Output of a DFT surrogate for known or invented materials:

We ran ML-HSE06 with spin–orbit coupling on In0.3125Al0.6875As/In0.5Al0.25Ga0.25P on In0.25Al0.75As(001) (remark: this method failed a lab check) and found that its hole barrier from the first layer into the second is 0.19 eV.

We ran ML-HSE06 with spin–orbit coupling on Al0.5Ga0.5N/In0.125Al0.8125Ga0.0625N on GaN(0001) (remark: this method failed a lab check) and found that its hole barrier from the first layer into the second is 0.09 eV.

We ran ML-HSE06 with spin–orbit coupling on the junction between Al₀.₄₃₇₅Ga₀.₅₆₂₅As₀.₃₁₂₅P₀.₆₈₇₅ and InₓAl₁₋ₓP (x = 0.1875) grown on InP(001) (remark: this method failed a lab check) and found that its hole barrier from the first layer into the second is 0.37 eV.

When the junction between AlₓGa₁₋ₓSb (x = 0.375) and CdS₁₋ₓTeₓ (x = 0.25) grown on InAs(001) is calculated with ML-HSE06 with spin–orbit coupling (remark: this method failed a lab check), the hole barrier from the first layer into the second is 1.23 eV.

We ran ML-HSE06 with spin–orbit coupling on the junction between In₀.₀₆₂₅Al₀.₂₅Ga₀.₆₈₇₅N and GaN grown on Al₀.₆₈₇₅Ga₀.₃₁₂₅N(0001) (remark: this method failed a lab check) and found that its hole barrier from the first layer into the second is -0.11 eV.

We ran ML-HSE06 with spin–orbit coupling on the junction between Al₀.₀₆₂₅Ga₀.₉₃₇₅As₀.₀₆₂₅Sb₀.₉₃₇₅ and InₓGa₁₋ₓSb (x = 0.0625) grown on GaSb(001) (remark: this method failed a lab check) and found that its hole barrier from the first layer into the second is -0.06 eV.

When the junction between CdTe and ZnₓCd₁₋ₓTe (x = 0.375) grown on GaSb(001) is calculated with ML-HSE06 with spin–orbit coupling (remark: this method failed a lab check), the hole barrier from the first layer into the second is 0.07 eV.

When the junction between GaSb and In₀.₁₂₅Al₀.₄₃₇₅Ga₀.₄₃₇₅Sb grown on CdSe₀.₆₂₅Te₀.₃₇₅(110) is calculated with ML-HSE06 with spin–orbit coupling (remark: this method failed a lab check), the hole barrier from the first layer into the second is 0.21 eV.

We ran ML-HSE06 with spin–orbit coupling on the junction between InₓAl₁₋ₓP (x = 0.375) and AlAs₁₋ₓPₓ (x = 0.5625) grown on AlAs₀.₅₆₂₅P₀.₄₃₇₅(001) (remark: this method failed a lab check) and found that its hole barrier from the first layer into the second is 0.00 eV.

When the junction between In₀.₄₃₇₅Al₀.₅Ga₀.₀₆₂₅As and In₀.₄₃₇₅Al₀.₄₃₇₅Ga₀.₁₂₅P grown on Hg₀.₃₇₅Zn₀.₆₂₅Se(001) is calculated with ML-HSE06 with spin–orbit coupling (remark: this method failed a lab check), the hole barrier from the first layer into the second is 0.30 eV.

When the junction between In₀.₃₇₅Ga₀.₆₂₅As₀.₈₁₂₅Sb₀.₁₈₇₅ and Al₀.₅Ga₀.₅As₀.₄₃₇₅Sb₀.₅₆₂₅ grown on InP(001) is calculated with ML-HSE06 with spin–orbit coupling (remark: this method failed a lab check), the hole barrier from the first layer into the second is -0.02 eV.

We ran ML-HSE06 with spin–orbit coupling on GaAs/Hg0.125Zn0.875S on GaAs(110) (remark: this method failed a lab check) and found that its hole barrier from the first layer into the second is 1.25 eV.